Estimates for ideal, clean interfaces

cubic LiF(100) on a hexagonal InN(11-20) substrate / ML-estimated r2SCAN+rVV10 / ideal work of separation 0.48 J m⁻²
tetragonal BaTiO3(100) on a hexagonal CuScO2(11-20) substrate / ML-estimated r2SCAN+rVV10 / ideal work of separation 1.7 J m⁻²
Fm-3m Co2FeGa(100) on Pm-3m TbHg(110) / ML-estimated r2SCAN+rVV10 / ideal work of separation 3.12 J m⁻²
rhombohedral Ni3C(01-12) on a rhombohedral PtCoO2(01-12) substrate / ML-estimated r2SCAN+rVV10 / ideal work of separation 2.74 J m⁻²